Output of a DFT surrogate for known or invented materials (not calculations):

We ran ML-r2SCAN on LaInIrO6 (P-31c) (remark: without LO-TO splitting) and found that its highest zone-center phonon is 708 cm⁻¹.